* Pt2Ti2C (space group P-3m1), (0001) face: an ML model of the study of adsorption in HSE06 (starting from r2SCAN's structures) energy of carbon adsorption with the Heyd–Scuseria–Ernzerhof (HSE06) functional 3.93 eV
* CoNi4Sb4Te (space group Cmcm), (001) face: ML-RPBE H adsorption energy (RPBE) -0.08 eV
* La5Ir2Ge (space group I4/mcm), (110) surface: ML-r2SCAN meta-GGA Ead of H using r²SCAN -0.85 eV
* Y4Hf2Al3 (space group P-31m), (11-22) face: an ML model of the study of adsorption in HSE06+D4 (starting from r2SCAN's structures) energy of adsorption of hydrogen from D4-corrected HSE06 -1.33 eV
* SmNiGe3 (space group Cmmm), (111) surface: ML-RPBE O adsorption energy (RPBE) -0.45 eV
* SrLaCrRuO6 (space group P1), (10-1) surface: ML-RPBE H adsorption energy (RPBE) -0.84 eV
* CaPd4As3 (space group P4/mmm), (110) face: ML-RPBE H adsorption energy (RPBE) 0.10 eV
* yttrium sesquiselenide (space group Pnma), (100) face: an ML model of the study of adsorption in HSE06+D4 (starting from r2SCAN's structures) energy of adsorption of sulfur from D4-corrected HSE06 0.05 eV
* Ta3Rh5Si2 (space group P4/mbm), (100) face: ML-BEEF-vdW, on RPBE's structures H adsorption energy (BEEF-vdW) -0.65 eV
* Ti3BN2 (space group Immm), (100) face: ML-r2SCAN meta-GGA Ead of H using r²SCAN -0.43 eV
* Nd2USe5 (space group Pnma), (001) surface: an ML model of the study of adsorption in HSE06+D4 (starting from r2SCAN's structures) energy of adsorption of hydrogen from D4-corrected HSE06 0.40 eV
* TaNb2SnC2 (space group P63/mmc), (11-20) face: an ML model of the study of adsorption in HSE06 (starting from r2SCAN's structures) energy of hydrogen adsorption with the Heyd–Scuseria–Ernzerhof (HSE06) functional -0.81 eV